# ML estimates for real and hypothetical materials

Compound; Symmetry; Case; Functional; Remark; Result
Ba2CaBiP; Cmc2_1, No. 36; -; ML-r2SCAN and r2SCAN+rVV10; -; electronic part of the relative permittivity (ε_el) 8.1
Si0.58Ba0.42Ox glass; -; -; ML-r2SCAN with HSE06's shift; "a learned potential made the glass; this method failed a lab check"; estimated Tauc gap energy E_T 5.99 eV
ordered InAs0.875P0.125; F-43m, No. 216; -; ML-DFT-HSE06; -; electronic part of the relative permittivity (ε_el) 11.3
β-Al0.75In0.25GaO3/β-Al0.75Ga1.25O3 heterojunction, strained to β-Al0.25In0.25Ga1.5O3 (010); -; -; an ML model of a dielectric-dependent hybrid+SOC; this method failed a lab check; conduction band offset (β-Al0.75Ga1.25O3 relative to β-Al0.75In0.25GaO3) 0.22 eV
ZnF2(100) (rutile type) covered by Sn(100); -; -; ML-r2SCAN+rVV10 with HSE06 band edges; -; Schottky barrier height for electrons 0.51 eV
V5Fe5Si6; Pm; (112) surface; ML-DFT-r2SCAN; -; work function 4.55 eV
FrK2Au3O2; R-3m, No. 166; -; ML-r2SCAN+rVV10; without LO-TO splitting; highest optical phonon frequency at Γ 583 cm-1
CuAl2/c-BN(001) contact; -; -; ML-r2SCAN with HSE06 band edges; this method failed a lab check; Schottky barrier height for electrons 2.76 eV
Ca3Cu3(PO4)4; P2_1/c, No. 14; -; ML-DFT-r2SCAN; -; m_e* 18.9 m₀
Ge–Si–As–S glass (6 at.% Ge, 44 at.% Si, 24 at.% As and 26 at.% S); -; -; ML-DFT-HSE06; a learned potential made the glass; estimated energy gap excluding band tails 2.11 eV
HfTeCu; I4mm; -; ML-DFT-r2SCAN; -; estimated electronic band gap 0.00 eV
TiSi2O6; C2/c, No. 15; Cr dopant on a Si site; an ML model of the study of a defect (r2SCAN, against HSE06's band edges, with one trapped carrier's self-interaction removed); further charges may be stable; defect formation energy for a midgap Fermi level, minimized over the allowed atomic chemical potentials 0.84 eV
InCu7SnIr2; P6_222, No. 180; -; ML-DFT (LDA); -; estimated electronic band gap 0.00 eV
In0.125Al0.8125Ga0.0625N/GaN on Cd0.0625Zn0.9375O(0001); -; -; ML-HSE06+SOC; this method failed a lab check; valence band offset (In0.125Al0.8125Ga0.0625N relative to GaN) -0.40 eV
caesium sulfide (Cs2S); I4/mcm, No. 140; (100)-oriented surface; ML-r2SCAN+rVV10; -; γ_surf 0.26 J/m2
ZrO2/Mn interface; -; -; ML-DFT-r2SCAN; a learned potential made the glass; unrelaxed W_ad 3.01 J/m2